# ML estimates

Calculations on vacancy-mediated Be self-diffusion in zinc beryllium sulfide ZnBeS₂ (space group Pmc2₁, No. 26) (ion charge: 2, path: the easiest) with ML-r2SCAN on a learned potential's paths yield a migration energy of 1.43 eV. With ML-r2SCAN meta-GGA, we obtain for non-crystalline tantalum titanium aluminum oxide (Ti/(Ta+Ti+Al) = 0.34, Al/(Ta+Ti+Al) = 0.13) (remark: a learned potential made the glass) a static relative permittivity of 19.4. With ML-r2SCAN+rVV10 with HSE06 band edges, we obtain for a Sn-for-As substitution in AsON (space group Pnma, No. 62) (Δμ at the growth limit of lowest defect ΔH_f) (remark: further charges may be stable) a defect formation enthalpy with the Fermi energy at midgap of 2.29 eV. With ML-HSE06 hybrid DFT, we obtain for the nickel vanadium sulfide NiV₂S₅ (space group Cmcm, No. 63) an estimated band gap of 0.05 eV.